a-La18.7Si15Y6.9O40.9N18.4
functional: ML-r2SCAN
remark: a learned potential made the glass
formation energy per atom: -2.8 eV atom⁻¹

a-Ga16.9La12.7Ta8.8O51.7N9.9
functional: ML-r2SCAN
remark: a learned potential made the glass
formation energy per atom: -2.6 eV atom⁻¹

a-Ga18.8Sc12Al9.2O60
functional: ML-r2SCAN
remark: a learned potential made the glass
formation energy per atom: -2.9 eV atom⁻¹

a-Y15.1La13.5Al9.9Si1.2O60.2
functional: ML-r2SCAN
remark: a learned potential made the glass
formation energy per atom: -3.5 eV atom⁻¹

amorphous Al50Si28Y22 oxynitride with 26% N
functional: ML-r2SCAN
remark: a learned potential made the glass
formation energy per atom: -2.7 eV atom⁻¹

a-GaAsSe (atomic ratio Ga:As:Se = 6:59:35)
functional: ML-r2SCAN+D3
remark: a learned potential made the glass
formation energy per atom: 0.0 eV atom⁻¹

a-Si20.2Ta8.5Y3.9O67.4
functional: ML-r2SCAN
remark: a learned potential made the glass
formation energy per atom: -3.0 eV atom⁻¹

a-Si21.4Sr9.4Ti4Ta1.4O63.8
functional: ML-r2SCAN
remark: a learned potential made the glass
formation energy per atom: -3.1 eV atom⁻¹

a-GaSbS (atomic ratio Ga:Sb:S = 33:15:52)
functional: ML-r2SCAN+D3
remark: a learned potential made the glass
formation energy per atom: -0.5 eV atom⁻¹

amorphous S60La27Ta13 oxynitride with 30% N
functional: ML-r2SCAN
remark: a learned potential made the glass
formation energy per atom: -2.2 eV atom⁻¹

amorphous Ge oxynitride with 6% N
functional: ML-r2SCAN
remark: a learned potential made the glass
formation energy per atom: -2.0 eV atom⁻¹

Si₇Sb₁₁S₈₂ glass
functional: ML-r2SCAN+D3
remark: a learned potential made the glass
formation energy per atom: -0.1 eV atom⁻¹